Task: estimate the ML-r2SCAN result for triclinic Cu₂O₁₂Si₅ [P1, triclinic].
Answer: estimated E_g (direct) 1.8 eV

Task: estimate the ML-r2SCAN+rVV10 result for the tetragonal tin(100)/cubic YPd₃(110) interface.
Answer: ΔΦ (film relative to the substrate) -0.3 eV

Task: estimate the ML-r2SCAN result for tetragonal Ag₃LaSc₂Si₄Zn₄ [P4̄m2, tetragonal].
Answer: single-crystal elastic constant C12 52 GPa

Q: What does ML-r2SCAN+rVV10 give for monoclinic BeCdRb₂S₆Tl₂ [P2₁, monoclinic]?
A: The estimated E_g (direct) is 1.5 eV.